At the ML-DFT (r2SCAN) level, PdThZn2 (#8) shows an unscreened plasma frequency of 3.42 eV.